Estimated by a model fitted to DFT

IrSi (011)/Zr2Se (100) interface / ML-estimated r2SCAN+rVV10 / ideal work of separation (W_sep) 2.2 J/m^2
InGaO3 (0001)/Cs2PtC2 (10-10) interface / ML-estimated r2SCAN+rVV10 / ideal work of separation (W_sep) 0.68 J/m^2
I4/mmm Sr4P2O(101) on P63mc AlN(11-20) / ML-estimated r2SCAN+rVV10 / ideal work of separation (W_sep) 1.61 J/m^2
SrMg2Sb2 (10-11)/hexagonal Si3N4 (10-10) interface / ML-estimated r2SCAN+rVV10 / ideal work of separation (W_sep) 1.67 J/m^2
Zr (0001)/HfO2 (101) (tetragonal zirconia type) / ML-estimated r2SCAN+rVV10 (remark: this method failed a lab check: a work of adhesion's change between two substrates) / separation work 2.13 J/m^2
LiPb (11-20)/Rh2S3 (001) interface / ML-estimated r2SCAN+rVV10 (remark: this method failed a lab check: work of separation) / ideal work of separation (W_sep) 1.55 J/m^2
TiSi2 (010) [Cmcm]/NiAl (110) interface / ML-estimated r2SCAN+rVV10 / ideal work of separation (W_sep) 3.05 J/m^2
bcc W (110)/Ta2C (0001) interface / ML-estimated r2SCAN+rVV10 / ideal work of separation (W_sep) 6.04 J/m^2
Cmcm ScSi(010) on R-3c Al2O3(0001) / ML-estimated r2SCAN+rVV10 (remark: this method failed a lab check: work of separation) / ideal work of separation (W_sep) 1.9 J/m^2
ZrH2 (101)/SrCaGe (100) interface / ML-estimated r2SCAN+rVV10 (remark: this method failed a lab check: work of separation) / ideal work of separation (W_sep) 0.74 J/m^2
hexagonal CdS (10-10)/AlAs (111)A interface / ML-estimated r2SCAN+rVV10 / ideal work of separation (W_sep) 1.16 J/m^2
Fe (110)/IrO2 (110) interface / ML-estimated r2SCAN+rVV10 / ideal work of separation (W_sep) 3.39 J/m^2
Nb (100)/CaCN2 (11-20) interface / ML-estimated r2SCAN+rVV10 (remark: this method failed a lab check: work of separation) / ideal work of separation (W_sep) 1.48 J/m^2
Mo3Te4 (10-11)/SrMg (111) interface / ML-estimated r2SCAN+rVV10 / ideal work of separation (W_sep) 1.72 J/m^2
Mo (111)/SnTe (100) interface / ML-estimated r2SCAN+rVV10 (remark: this method failed a lab check: work of separation) / ideal work of separation (W_sep) 2.75 J/m^2
Pm-3m LuPd(110) on Cmcm Sr3Sn2O7(100) / ML-estimated r2SCAN+rVV10 (remark: this method failed a lab check: work of separation) / ideal work of separation (W_sep) 1.59 J/m^2